# ML estimates for real and hypothetical materials (not calculations)

According to ML-DFT (r2SCAN), ZrCu2O4 (#135) (calculated at 300 K) has a κ_L (isotopically pure) of 9.0 W m-1 K-1.